Surrogate-model predictions

film of CrB-type TaB(001) on cubic Sc$_3$InN(110); estimated r²SCAN+rVV10; work of separation: 3.04 J/m²
Fm-3m YSb(100) on Fd-3m LaRu2(100); estimated r²SCAN+rVV10; work of separation: 1.89 J/m²
film of cubic MgPd(110) on cubic LaPt$_2$(110); estimated r²SCAN+rVV10; work of separation: 2.37 J/m²
Pnma TiSi(110) on Pnma Co2Si(001); estimated r²SCAN+rVV10; work of separation: 4.22 J/m²